P2/c InNbO4(010)/Pnna GeAsSe(001) junction / ML-r2SCAN+rVV10 with HSE06 band edges / Ev(InNbO4) - Ev(GeAsSe) -1.36 eV
CuZn3O4 (space group Cm, #8) / ML-r2SCAN+U+rVV10 / B0 148 GPa
monolayer GaS on Ru(10-11) / ML-r2SCAN+rVV10 with HSE06 band edges (remark: this method failed a lab check) / n-type Schottky barrier 0.87 eV
PtSe2 monolayer in contact with TiTe2 / ML-r2SCAN+rVV10 / unrelaxed work of separation W_sep 0.28 J/m²
amorphous Ta-Si-Sr-O-N (cation ratio Ta:Si:Sr = 53:42:5, N/(N+O) = 0.22) / ML-DFT-r2SCAN (remark: a learned potential made the glass) / predicted energy gap including band tails 2.71 eV
BeGa4Cu2Te6 (space group Pccm) / ML-DFT-r2SCAN / B0 48.6 GPa
amorphous LaAlSiTiOx (La:Al:Si:Ti = 46:32:19:3) / ML-DFT-r2SCAN (remark: a learned potential made the glass) / predicted energy gap including band tails 4.06 eV
Cs2NdTbTe4 (space group Pmma, #51), neutral Tb monovacancy, Tb-rich / ML-DFT-r2SCAN / formation enthalpy 7.10 eV
K3SbSe4 (space group P4/nmm, #129), at T = 300 K / ML-r2SCAN+rVV10 / kL (no isotope scattering) 0.45 W/m·K
MgGaSN (space group Pca21, #29) / ML-DFT-r2SCAN (remark: without LO-TO splitting) / ω_max(Γ) 589 1/cm
Zr6FeAl2 on Ga2AsP(001) / ML-r2SCAN with HSE06 band edges (remark: this method failed a lab check) / n-type Schottky barrier 0.86 eV
La2Au2Bi (space group Imma, #74) / ML-DFT-r2SCAN / predicted electronic band gap 0.00 eV
Y5ScN6 (space group C2/m, #12), Mg dopant on an Y site / ML-DFT-HSE06 (remark: further charges may be stable) / transition level ε(0/−1) measured from the VBM 0.01 eV
Ba2SnTe3 (space group Pnma, #62) / ML-r2SCAN+rVV10 / mh* 1.01 m0
HfTa2C3 (space group Cmcm, #63) / ML-DFT-r2SCAN / shear modulus 215 GPa
HfPbO4 (space group Pmc21, #26) / ML-PBE0 / ε_inf 4.83
PdZn–InAs(110) interface / ML-DFT-r2SCAN / interface energy E_int 0.85 J/m²
Pt2ZnTa2Si (space group I-42d) / ML-DFT-r2SCAN / predicted electronic band gap 0.84 eV
Ga4Ge2BiAs3 (space group P2, #3) / ML-r2SCAN+rVV10 / intraband plasma frequency 1.43 eV
Al3FeCu3Ir9 (space group C2/m, #12) / ML-DFT-PBEsol / intrinsic resistivity at 300 K 36.9 μΩ cm
ZrTa5Mo6 (100) surface (space group Immm, #71) / ML-r2SCAN+rVV10 / vacuum work function 4.70 eV
monolayer WS2 on Ni(111) / ML-r2SCAN+rVV10 / unrelaxed work of separation W_sep 1.23 J/m²
amorphous Si–Te–Se (26 at.% Si, 46 at.% Te and 28 at.% Se) / ML-DFT-r2SCAN (remark: a learned potential made the glass) / static dielectric constant 9.7
β-AlGaO3/β-(In0.125Ga0.875)2O3 (substrate: β-In0.25Ga1.75O3(010)) / an ML model of a dielectric-dependent hybrid + SOC (remark: this method failed a lab check) / Ec(β-In0.25Ga1.75O3) - Ec(β-AlGaO3) -1.21 eV
Tl2CdNi3S5 (space group R-3c, #167), Ni_Cd–Cd_Ni double antisite, charge: 0 / ML-DFT-r2SCAN / defect formation energy E_form of a closely spaced antisite pair 1.12 eV
Ge11Sn18As3 (space group P1), As and Sn on each other's sites, charge: 0 / ML-DFT-r2SCAN / defect formation energy E_form of a closely spaced antisite pair -0.14 eV
LiKNiSiS4 (space group I-4, #82) / ML-DFT-r2SCAN / B0 37.4 GPa
Cu5InTe4 (space group P1), neutral Te vacancy, Te-rich / ML-DFT-r2SCAN / formation enthalpy 1.86 eV
LiVO3 (space group Pbcn, #60) / ML-DFT-r2SCAN (remark: without LO-TO splitting) / ω_max(Γ) 1016 1/cm
Cu(001)/LiF(110) (rock salt type) / ML-r2SCAN+rVV10 (remark: this method failed a lab check) / ideal work of separation 0.55 J/m²
Pt4CuSb3 (space group Ibam) / ML-r2SCAN+rVV10 / shear modulus 32.2 GPa
crystalline Zr3NbN4 on amorphous ZrO2 with 7 O/nm² between them / ML-DFT-r2SCAN (remark: a learned potential made the glass) / unrelaxed work of separation 5.01 J/m²